Estimated by a model fitted to DFT

[ML-estimated r²SCAN+rVV10] cubic ZnAl2O4(110) with an orthorhombic LaRhO3(100) overlayer: work of separation (WoS) = 3.3 J/m²
[ML-estimated r²SCAN+rVV10] Au(111)/WO2(100) (tugarinovite structure) stack (remark: this method has passed no lab check, and failed one on pairs that react): interfacial cleavage energy = 1.3 J/m²
[ML-estimated r²SCAN+rVV10] trigonal Pr2O2S(01-11) with a rhombohedral MoB2(10-14) overlayer (remark: this method failed a lab check: work of separation): work of separation (WoS) = 1.3 J/m²
[ML-estimated r²SCAN+rVV10] orthorhombic BaNb2O6(001) with a cubic Cu(100) overlayer (remark: this method failed a lab check: work of separation): work of separation (WoS) = 1.1 J/m²
[ML-estimated r²SCAN+rVV10] cubic Lu2O3(110) with a cubic HfMo2(110) overlayer (remark: this method failed a lab check: work of separation): work of separation (WoS) = 2.3 J/m²
[ML-estimated r²SCAN+rVV10] Na(110)/WB(110) (α-MoB structure) stack (remark: this method has passed no lab check, and failed one on pairs that react): interfacial cleavage energy = 1.5 J/m²
[ML-estimated r²SCAN+rVV10] hexagonal AgCoO2(0001) with a hexagonal Ti2AlN(0001) overlayer (remark: this method failed a lab check: work of separation): work of separation (WoS) = 3.1 J/m²
[ML-estimated r²SCAN+rVV10] P4/mmm MnGa(001) on P-3m1 Li2CeP2(0001) (remark: this method failed a lab check: work of separation): work of separation (WoS) = 1.7 J/m²